## ordered Mg$_{0.5}$Cd$_{0.5}$Se (Pmm2, No. 25)
ML-HSEsol results
remark: without LO-TO splitting
highest optical phonon frequency at Γ: 294 cm-1

## Rb$_2$Pt(CO$_3$)$_2$ (C2/m, No. 12)
ML-r2SCAN+D4 results
predicted band gap: 1.76 eV

## Cs$_4$PoO$_5$ (I4, No. 79)
ML-r²SCAN results
predicted band gap: 1.72 eV

## a-Si$_{12}$Sb$_{37}$Te$_{40}$S$_{11}$ (at.%)
ML-HSE06 results
remark: a learned potential made the glass
predicted electronic band gap ignoring tail states: 1.50 eV

## HgAl2Br8 (C2/c)
ML-r2SCAN+rVV10 results
remark: without LO-TO splitting
highest optical phonon frequency at Γ: 442 cm-1

## a-Zn$_{13}$As$_{43}$S$_{44}$ (at.%)
ML-r2SCAN+rVV10 results
remark: a learned potential made the glass
volumetric mass density: 3.67 g/cc

## TaTi$_6$Al$_2$Cu$_2$Ni$_6$ (I4mm, No. 107)
ML-r²SCAN results
E$_f$: -0.37 eV/atom

## junction between AlN and Cd$_x$Zn$_{1-x}$O (x = 0.1875), (10$\bar{1}$0) orientation, at the in-plane lattice constant of Al$_{0.1875}$Ga$_{0.8125}$N
ML-HSE06+SOC results
remark: this method failed a lab check
valence band offset ΔE$_v$ (positive if lower in Cd$_{0.1875}$Zn$_{0.8125}$O): -0.80 eV

## LiMg2AlS4 (Pmn21)
ML-HSEsol results
predicted band gap: 4.87 eV

## Ba$_2$ScHfSe$_6$ (Fm$\bar{3}$m, No. 225)
ML-r2SCAN+rVV10 results
predicted band gap: 0.00 eV

## HfO$_2$/Hf$_3$Ca interface
ML-r²SCAN results
remark: a learned potential made the glass
unrelaxed interfacial separation energy per unit area: 3.05 J m-2

## Ti$_6$Ge$_2$C$_4$N$_3$ (C2/m, No. 12), (10$\bar{1}$) face
ML-r²SCAN results
γ$_{surf}$: 1.36 J m-2

## Rh$_3$S$_8$ (R$\bar{3}$, No. 148), (11$\bar{2}$0) face
ML-RPBE results
ΔE_N (RPBE): 1.17 eV

## ScGe on CdTe(001)
ML-r2SCAN with HSE06 band edges results
remark: this method failed a lab check
barrier height Φ$_{Bn}$: 0.26 eV

## P4mm PbTiO3(100) on P63/mmc MoTe2(0001)
ML-r2SCAN+rVV10 with HSE06 band edges results
valence band offset ΔE$_v$ (positive if lower in MoTe$_2$): -0.69 eV

## Ta3Sn on ZnS(001)
ML-r2SCAN with HSE06 band edges results
remark: this method failed a lab check
barrier height Φ$_{Bn}$: 1.30 eV

## CuPdF$_6$ (R$\bar{3}$, No. 148), S$_{F}$ defect
ML-r2SCAN with HSE06 band edges results
remark: further charges may be stable
(0/+1) charge transition level above the VBM: 1.44 eV

## junction between LaSc$_x$In$_{1-x}$O$_3$ (x = 0.25) and LaAl$_x$Lu$_{1-x}$O$_3$ (x = 0.5), (001) orientation, at the in-plane lattice constant of LaSc$_{0.25}$In$_{0.75}$O$_3$
an ML model of a dielectric-dependent hybrid+SOC results
remark: this method failed a lab check
conduction band offset ΔE$_c$ (positive if lower in LaSc$_{0.25}$In$_{0.75}$O$_3$): 1.02 eV

## YOF (R$\bar{3}$m, No. 166), Rh$_{Y}$ defect
ML-DD-RSH-CAM results
remark: further charges may be stable
(0/+1) charge transition level above the VBM: 2.62 eV

## IrSn$_2$ on Ga$_2$AsP(110)
ML-r²SCAN results
interface energy: 0.96 J m-2

## CaPd$_2$In (Fm$\bar{3}$m, No. 225)
ML-r²SCAN results
predicted band gap: 0.00 eV

## In0.125Al0.3125Ga0.5625N/In0.25Al0.75N on GaN(0001)
ML-HSE06+SOC results
remark: this method failed a lab check
valence band offset ΔE$_v$ (positive if lower in In$_{0.25}$Al$_{0.75}$N): 0.09 eV

## ScNiSi on AlGaAs$_2$(110)
ML-r²SCAN results
interface energy: 0.48 J m-2

## Li$_2$AgBi (Pnma, No. 62), (031) face
ML-r2SCAN+D4 results
work function: 3.69 eV